Predictions of a model fitted to DFT for real and hypothetical materials.

Crystal  Symmetry  System  Method  Remark  Result
Na(110) on SiO2(110) (rutile structure)  -  -  ML-r2SCAN+rVV10 with HSE06 band edges  -  electron Schottky barrier 2.33 eV
Be2Cd2Hg2Mg2S5Se3  P-1  -  ML-G0W0 with spin-orbit coupling  -  predicted band gap E_g 2.65 eV
melt-quenched amorphous Ta12Si74H14 (ρ = 2.250 g/cm³)  -  -  ML-r2SCAN+rVV10  a learned potential made the glass  elastic modulus 110 GPa
Ga2HfZr  Amm2  -  ML-r2SCAN, quasi-harmonic to first order  -  r2SCAN-calculated average linear thermal expansivity at T = 300 K 8.7 10⁻⁶/K
Sr3ThAg2  P4/mmm  -  ML-DFT (r2SCAN)  -  predicted band gap E_g 0.00 eV
La3AcSi4O13  Pbcn  -  ML-DFT (r2SCAN)  -  high-frequency dielectric constant ε_∞ (r2SCAN) 3.41
half-Heusler GePdTi  -  Ge–Pd antisite pair, charge: 0  ML-DFT (r2SCAN)  -  site-exchange energy for two neighboring atoms 2.04 eV
Pd2B on top of InAlAs2(110)  -  -  ML-DFT (r2SCAN)  -  areal energy density of the interface 0.44 J m-2